Rough figures, taken from calculations and perturbed at random

wurtzite AlN, first-neighbour pair formed by one Y atom in place of a host Al atom and Zn on the Al sublattice / approximate HSE06 / ε(0/-1) measured down from the conduction band edge 4.3 eV
HfSiO4 in I41/amd, P_Si-Ti_Hf complex / approximate HSE06 / transition level below conduction band (-1/-2) 1.31 eV
HfZrO4 in Pc, Al on Hf's site next to Mg on Hf's site, an ordered alloy / approximate HSE06 (remark: the host may rearrange around Al_Hf–Mg_Hf(0); the host may rearrange around Al_Hf–Mg_Hf(-1)) / transition level below conduction band (0/-1) 4.69 eV
cubic Sc2O3 in Ia-3, O vacancy with a single N atom replacing O as its nearest neighbour / approximate HSE06 / depth of the +1/0 level below the CBM 1.85 eV
quartz (SiO2) in P3221, complex of a Sn atom occupying a Si site and interstitial Na / approximate HSE06 (remark: the host may rearrange around Sn_Si–Na_i(-1)) / distance of the 0/-1 level below the conduction band 2.94 eV
A-type La2O3, complex of Y on the La sublattice and a single H interstitial at nearest-neighbour separation / approximate HSE06 / transition level below conduction band (+1/-1) 2.23 eV
baddeleyite (ZrO2), O at an interstitial site in the first coordination shell of interstitial H / approximate HSE06 / transition level below conduction band (-1/-3) 0.56 eV
θ-Al2O3, complex of a Si_Al substitution and the O vacancy / approximate HSE06 / depth of the 0/-1 level below the CBM 0.61 eV
monoclinic HfO2, substitutional Ba on the Hf sublattice next to a Sn atom occupying a Hf site / approximate HSE06 (remark: the host may rearrange around Ba_Hf–Sn_Hf(+1); a lower state of Ba_Hf–Sn_Hf(+1) may be missing; the host may rearrange around Ba_Hf–Sn_Hf(0)) / E_C − ε(+1/0) 4.3 eV
MgO in Fm-3m, nearest-neighbor pair of a Na atom occupying a Mg site and substitutional Li on the Mg sublattice / approximate HSE06 / -1/-2 transition level relative to the CBM (downward) 5.09 eV
bixbyite Y2O3, nearest-neighbor pair of substitutional Ge on the Y sublattice and Ca at an Y site / approximate HSE06 / +2/+1 transition level relative to the CBM (downward) 4.93 eV
cubic InP in F-43m, O_P-V_In pair / approximate HSE06 (remark: O_P–v_In can rearrange into a lower defect) / transition level below conduction band (0/-1) 1.13 eV